Machine-learning estimates, not calculations

Calculations on an interstitial nickel atom adjacent to an oxygen dopant on a fluorine site in CaF2 (calcium difluoride) (space group Fm-3m) with ML-HSE06 hybrid DFT yield a pair binding energy (positive = bound) for (O(F)–Ni(i))[0] formed from O(F)[-] + Ni(i)[+] of 1.3 eV.
With ML-predicted HSE06 hybrid DFT, we obtain for silicon on a lattice site adjacent to boron on a lattice site in diamond (carbon) a pair binding energy (positive = bound) for EF at the VBM of 0.58 eV.
With estimated HSE06 hybrid DFT, we obtain for a tellurium dopant on an arsenic site adjacent to a rhenium dopant on an aluminum site in zinc-blende aluminium arsenide (space group F-43m) a pair binding energy (positive = bound) for (Re(Al)–Te(As))[2+] formed from Re(Al)[+] + Te(As)[+] of -0.2 eV.
With ML-predicted HSE06 hybrid DFT, we obtain for an interstitial nitrogen atom adjacent to a lanthanum dopant on a gallium site in InGaZnO4 (indium gallium zinc oxide) (space group P2/m) (chemically ordered alloy) a pair binding energy (positive = bound) for (La(Ga)–N(i))[0] formed from La(Ga)[0] + N(i)[0] of 0.12 eV.